Machine-learning estimates, not calculations

Within surrogate HSE06, a complex of a single Cu interstitial and the O vacancy at nearest-neighbour separation in α-quartz SiO2 (remark: shallow levels aren't counted) is found to have a position of the +3/+1 level above the VBM of 1.3 eV.
Within ML-HSE06, Nb replacing a Ga atom next to a Cr_i interstitial in beta-Ga2O3 (space group C2/m) is found to have a binding energy (positive if they attract) (Nb_Ga(+1) + Cr_i(+1) → Nb_Ga–Cr_i(+2)) of -0.11 eV.
The Li_Hf-Mg_Hf complex in monoclinic HfO2 (space group P21/c) was studied in ML-HSE06, where its pair binding energy at total charge 0 equals 1.12 eV.
Within surrogate HSE06, Be on In's site next to Ti on In's site in In0.5Ga0.5As, with In and Ga in alternate (001) planes (the real alloy is mostly random) is found to have a binding energy with pair and constituents neutral of 0.83 eV.
Pd_int, q = +2 in ZrSiO4 (zircon-type) was studied in ML-predicted r2SCAN, where its long-range migration barrier equals 0.74 eV.
Within surrogate HSE06, the As_Al-Be_i pair in α-Al2O3 (space group R-3c) is found to have a reaction energy gain for As_Al(-3) + Be_i(0) → As_Al–Be_i(-3) of 1.85 eV.
A complex of Cl substituting for O and a vacancy on the Mg sublattice at nearest-neighbour separation in MgO (space group Fm-3m) was studied in ML-HSE06 (remark: shallow levels aren't counted), where its +1/0 level relative to the VBM equals 0.72 eV.
Within surrogate HSE, a vacancy of Si next to interstitial vanadium (V, which isn't a vacancy) in diamond cubic Si (space group Fd-3m) is found to have a pairing energy (> 0 is attractive) for V_Si^{0} + vanadium_i^{+} ⇌ (V_Si–vanadium_i)^{+} of 2.42 eV.
Within ML-HSE06, the I-on-Ge substitution and substitutional C on the Ge site side by side in Ge-I is found to have a complex binding energy, C_Ge(0) + I_Ge(+2) → C_Ge–I_Ge(+2) of 0.47 eV.
B at a Mo site next to a Na_Mo substitution in 2H-MoS2 (space group P63/mmc) was studied in estimated HSE06, where its binding energy of the complex formed via B_Mo(-2) + Na_Mo(-2) → B_Mo–Na_Mo(-4) equals -0.06 eV.
Within estimated r2SCAN, vacancy-assisted P on Ni sites (with V_Ni) in NiSi2 (space group Fm-3m) (fluorite-type) is found to have a kinetic barrier to long-range diffusion of 2.78 eV.
Within estimated r2SCAN, Zn on Zr moving with a neighbouring V_Zr [-4] in monoclinic ZrO2 is found to have a diffusion barrier of 2.73 eV.
Within estimated HSE06, interstitial Mn as a nearest neighbour of one Cu atom in an interstitial position in zinc-blende GaAs is found to have a binding energy of the 0 complex of 0.57 eV.
Within ML-estimated HSE06, the Si_i defect and the Cu_i defect side by side in 4H-SiC (space group P63mc) is found to have a complex binding energy for total charge -1 of 2.03 eV.
Nb at a site normally held by W and Ti occupying one W site on neighbouring sites in 2H-WSe2 (space group P63/mmc) was studied in estimated HSE06, where its binding energy for all-neutral constituents equals 0.06 eV.
The 1NN complex of Fe on the Zn sublattice with one Fe atom in place of a host Zn atom in zinc-blende ZnS was studied in ML-HSE06, where its binding energy of the complex formed via Fe_Zn(-1) + Fe_Zn(0) → Fe_Zn–Fe_Zn(-1) equals 0.15 eV.